Calculated results with some random noise added

approximate HSE06 gives Bi on Si's site next to Zn on Si's site in diamond cubic Si [Fd-3m] a binding energy of the complex (neutral pair from neutral constituents, > 0 is attractive) of 1.64 eV.